Estimates for ideal, clean interfaces

Crystal  Theory  Remark  Work of separation [J/m²]
Pm-3m VIr3(100) on Pm-3m TiRu(111)  ML-r2SCAN+rVV10  -  5.45
NiB(110)/4H SiC(10-10)  ML-r2SCAN+rVV10  this method failed a lab check: work of separation  2.98
Hf₅Ge₃(10-10)/Ni₃S₂(01-12)  ML-r2SCAN+rVV10  -  3.88
Ta₃AlC₂(0001)/ScRh₃(110)  ML-r2SCAN+rVV10  -  5.61
Fddd Sc2Te3(001) on I4/mmm Rb2HgO2(001)  ML-r2SCAN+rVV10  -  0.29
YH₂(110)/Au(100)  ML-r2SCAN+rVV10  -  2.23
BeS(111)A/Bi₂Se₃(0001)  ML-r2SCAN+rVV10  -  0.28
F-43m BeTe(111)A on P63mc ZnS(0001)A  ML-r2SCAN+rVV10  -  1.2
MgPd(100)/ErMg(100)  ML-r2SCAN+rVV10  -  3.23
Ar(111)/CdCl₂(0001)  ML-r2SCAN+rVV10  -  0.14
VB₂(10-12)/Zr₃Al₃C₅(0001)  ML-r2SCAN+rVV10  -  3.19
Os(0001)/ScAlO₃(001)  ML-r2SCAN+rVV10  this method failed a lab check: work of separation  1.82